Approximate values from a learned model:

[ML-r2SCAN+rVV10] calcium mercury fluoride (CaHg2F6) (P-62m), (20-21) slab: ionization energy = 7.9 eV
[ML-r2SCAN+rVV10] C9H11BrN2O4 (P21): electron effective mass = 8 m_0
[ML-r2SCAN+rVV10 with HSE06 band edges] InGeTe3 (R-3), point defect N_Te, in the growth regime where the defect forms most readily (remark: further charges may be stable): defect formation energy at mid-gap = 3.3 eV
[ML-r2SCAN+rVV10 with HSE06 band edges] Ni(001) on TeO2(101) (paratellurite structure): n-type barrier height = 1.8 eV
[ML-DFT (r2SCAN)] amorphous Si0.44B0.36Y0.2O0.69N0.69 (remark: a learned potential made the glass): static relative permittivity = 9
[ML-r2SCAN+rVV10 with HSE06 band edges] In3AsS6 (C2), point defect As_i (remark: further charges may be stable): charge-state transition level (+1/0) referenced to the VBM = 1.6 eV
[ML-r2SCAN+rVV10] LaBi (100) deposited on MgB4 (100) (remark: this method failed a lab check): work of separation = 1.0 J/m2
[ML-DFT (r2SCAN)] InGaS2 (C2/c), neutral S vacancy, S-rich: formation enthalpy = 2.4 eV
[ML-DD-RSH-CAM] Cs2ZrBi2 (Ibam), Bi vacancy (remark: further charges may be stable): charge-state transition level (+1/0) referenced to the VBM = 0.8 eV
[ML-HSE06+SOC] Al0.8125Ga0.1875P/AlP heterojunction grown on GaAs0.375P0.625(001) (remark: this method failed a lab check): valence band discontinuity ΔEv (positive if higher in Al0.8125Ga0.1875P) = 0.1 eV
[ML-DFT (r2SCAN)] Al2CTe (P2): shear modulus = 55 GPa
[ML-r2SCAN+rVV10] amorphous Te96Ge4 (remark: a learned potential made the glass): ΔEf = 0.1 eV atom⁻¹